Learned estimates of DFT results for materials that may not exist (not simulated directly)

Formula & Method & Remark & Density [g/cm³] \\
\hline
non-crystalline Al8Ge40Se6Te46 & ML-r2SCAN+rVV10 & a learned potential made the glass & 5.23 \\
non-crystalline Hf0.64Zr0.27Ge0.09O2 & ML-r2SCAN+rVV10 & a learned potential made the glass & 7.97 \\